Calculated results with some random noise added

Q: What does approximate HSE06 give for N_i diffusion in GaAs (space group F-43m, #216) (zinc-blende, singly negative)?
A: The E_mig for 3D diffusion is 1.57 eV.

Q: What does approximate r2SCAN give for Be_i diffusion in ordered Hf0.5Zr0.5O2 (space group Pc, #7) (ordered ferroelectric, doubly positive)?
A: The energy barrier for migration along [1 0 0] is 0.93 eV.

Task: estimate the approximate r2SCAN result for As_i diffusion in BeO (space group P6_3mc, #186) (wurtzite, singly negative).
Answer: E_mig for 3D diffusion 0.74 eV

Q: What does approximate r2SCAN give for Va_Ti-mediated In_Ti diffusion in TiN (space group Fm-3m, #225) (rock-salt)?
A: The E_mig for 3D diffusion is 3.84 eV.

Task: estimate the approximate r2SCAN result for Cl migration by the vacancy mechanism in GeO2 (space group P42/mnm) (rutile, on O's site, paired with a vacancy of O, charge +3) (remark: The guest and the vacancy have formal charges of one sign, so they may repel, and be kept together only by the definition).
Answer: E_mig for 3D diffusion 1.72 eV

Task: estimate the approximate r2SCAN result for W migration by the interstitial mechanism in TiO2 (space group I41/amd) (anatase, charge +6) (remark: In r2SCAN a form with the displaced host atom further from the guest, or the host further rearranged, lies up to 0.5 eV below the lowest compact form).
Answer: E_mig for 3D diffusion 2.36 eV

Task: estimate the approximate HSE06 result for Mo_i diffusion in Y2O3 (space group Ia-3, #206) (bixbyite, doubly positive, unpaired electrons: 2) (remark: If the spin changes on the way, to 4 unpaired electrons, the barrier in r2SCAN could be as low as 2.21 eV; If the spin changes on the way, to 4 unpaired electrons, the barrier in HSE06 could be as low as 2.28 eV).
Answer: E_mig for 3D diffusion 2.86 eV

Q: What does approximate r2SCAN give for Mn_i diffusion in Sc2O3 (space group Ia-3, #206) (bixbyite, doubly positive, unpaired electrons: 5)?
A: The E_mig for 3D diffusion is 0.93 eV.